Neural-network predictions for known or invented materials (not calculations)

| Formula | Symmetry | System | Functional | Energy to exchange two nearby atoms [eV] |
|---|---|---|---|---|
| monoclinic Ca<sub>4</sub>PaTaFe<sub>2</sub>O<sub>12</sub> | P2/m, #10 | Ca and Fe on each other's sites, charge: 0 | ML-r2SCAN+U | 1.7 |
| hexagonal Ca<sub>3</sub>YB<sub>9</sub>O<sub>18</sub> | P6<sub>3</sub>/m, #176 | Ca and Y on each other's sites, charge: 0 | ML-r²SCAN | 0.8 |